La3Y3Pt10S14 [I4/mmm] / ML-r2SCAN / imaginary dielectric function ε_2(633 nm) 8.6